amorphous Te₀.₄₃Ge₀.₃₅Si₀.₂₂ | an ML model of a learned potential | specific mass 4.72 g/cm3